Estimates, from a fitted model

Columns: ML-estimated thermal conductivity [W/(m K)]; ML-estimated incompressibility [GPa]; ML-estimated highest Γ-point phonon frequency [cm⁻¹]; ML-estimated formation enthalpy [eV/atom]
DyHoS₃: 1.40 80 333 -2.33
KDySi₂H₂SO₉: 1.54 54 1943 -2.50
InAs₀.₆₈Sb₀.₃₂: 8.2 55 215 -0.24
Sn₀.₈₅Ge₀.₁₅Se: 0.77 34 200 -0.42
BiNO₄: 1.15 51 1466 -0.66
Ti₂Te₃ (space group R3̄, no. 148): 1.45 50 259 -0.86
EuNi₅Ge: 16.9 120 300 -0.35
NaLiS: 4.24 36 377 -1.41
Al₀.₅₁In₀.₄₉As: 8.0 69 358 -0.44
Al8Ga3Ge: 68 72 304 -0.05
KIn₃S₅: 1.46 35 354 -0.93
TlCrTe₂: 1.07 37 205 -0.38
In₂S₀.₄₁Se₂.₅₉: 1.15 35 309 -0.64
Al₀.₉₃O₁.₆Se₀.₄: 5.2 120 877 -2.65
HfS₅: 5.1 25 516 -0.91
As₄GdNaO₁₂: 3.17 74 938 -1.95
SrGa₂SnSe₆: 0.65 35 278 -0.98
Rh₁.₉₅Te₀.₀₅S₃O₁₂: 5.6 58 1224 -1.26
Al0.8Ga0.2N: 27.3 200 788 -1.47
Cd₃SnO: 12.4 62 232 -0.40
Zn₃Sb₃O₁₀F: 3.98 170 848 -1.79
Ta₄S₁₀: 2.99 41 476 -1.01
SrHfMg₃Se₆: 0.88 46 306 -1.62
InSb₀.₀₆As₀.₉₄: 11.0 58 221 -0.28